Estimates from a network trained on simulations for real and hypothetical materials

We ran ML-r2SCAN meta-GGA on Ir2Mo2CeC(001) surface (P4/mmm) and found that its work function is 2.6 eV.